Estimates for ideal, clean interfaces

cubic ErAuSn(110) covered by cubic CsH(110) was studied in ML-r2SCAN+rVV10, where its interfacial work of separation equals 1.17 J/m2.
rhombohedral Ni3S2(21-31) covered by rhombohedral HgIn(01-12) was studied in ML-r2SCAN+rVV10, where its interfacial work of separation equals 1.01 J/m2.
Within ML-r2SCAN+rVV10, Cu3Au(111) bonded to TaC(001) (remark: this method has passed no lab check, and failed one on pairs that react) is found to have an interfacial work of separation of 2.21 J/m2.
Within ML-r2SCAN+rVV10, Pm-3m ScPt(110) on Fm-3m Pt(110) is found to have an interfacial work of separation of 4.33 J/m2.
Within ML-r2SCAN+rVV10, P-3m1 NiTe2(0001) on P-4m2 InGaSb2(100) [zincblende (110)] (remark: this method failed a lab check: work of separation) is found to have an interfacial work of separation of 0.39 J/m2.
orthorhombic ZrGe2(010) covered by A15 Cr3Si(110) was studied in ML-r2SCAN+rVV10, where its interfacial work of separation equals 4.43 J/m2.
B2 PrHg(100) covered by body-centered cubic Mo(110) was studied in ML-r2SCAN+rVV10, where its interfacial work of separation equals 3.15 J/m2.
Within ML-r2SCAN+rVV10, Fm-3m AgBr(100) on F-43m TiCoSb(110) is found to have an interfacial work of separation of 1.34 J/m2.